These calculated values have been blurred a little, so none is exact.

We report the approximate r²SCAN+rVV10 with HSE06 band edges valence-band offset (film minus the substrate) for an orthorhombic Ba2ZnSb2 (110)/tetragonal AgGaSe2 (101) junction as 1.1 eV.
For Li_i–C_Si in diamond cubic silicon (Fd-3m), we find the approximate hybrid DFT (HSE06) pair binding energy for neutral pair from neutral constituents (positive means attraction) to be about -0.01 eV.
When HfNI on ZrNBr (remark: this method failed a lab check: barrier for holes) is treated with approximate r²SCAN+rVV10 with HSE06 band edges, the valence-band offset (bottom layer minus the top layer) is about -2.06 eV.
Within approximate DFT (r2SCAN), the lowest total energy found for defects 3.88 Å apart minus that of the nearest pair in the 0 charge state for N on O's site next to Nb on Zr's site in monoclinic ZrO2 (P21/c) comes to 0.54 eV.
Result for F-43m BeS(110) on R3m GeTe(11-20), approximate r²SCAN+rVV10 with HSE06 band edges level, conduction-band offset (film minus the substrate): 1.4 eV.
